Estimates for ideal, clean interfaces

## P-62m TaN (10-11)/P6/mmm AlB2 (0001) interface
estimated r2SCAN+rVV10 results
ideal work of separation: 2.94 J m⁻²

## R-3m MoB2(10-11) on I4/mmm MoSi2(001)
estimated r2SCAN+rVV10 results
ideal work of separation: 3.86 J m⁻²

## P63/mmc Dy (10-10)/Fm-3m KI (100) interface
estimated r2SCAN+rVV10 results
remark: this method failed a lab check: work of separation
ideal work of separation: 0.35 J m⁻²

## R-3m HgIn (01-12)/Pnma Cd2GeAs4 (001) interface
estimated r2SCAN+rVV10 results
remark: this method failed a lab check: work of separation
ideal work of separation: 0.72 J m⁻²

## Fm-3m TiC (100)/Fm-3m ThN (100) interface
estimated r2SCAN+rVV10 results
ideal work of separation: 2.04 J m⁻²

## Al2O3 (0001) (corundum structure) with a Ca (111) overlayer
estimated r2SCAN+rVV10 results
remark: this method failed a lab check: a work of adhesion's change between two substrates
ideal work of separation: 1.65 J m⁻²

## I4/mcm Fe2B (101)/P63/mmc Lu (0001) interface
estimated r2SCAN+rVV10 results
ideal work of separation: 3.8 J m⁻²

## Fm-3m PtIn2 (110)/P-4m2 AlInP2 (112) [zincblende (110)] interface
estimated r2SCAN+rVV10 results
remark: this method failed a lab check: work of separation
ideal work of separation: 1.2 J m⁻²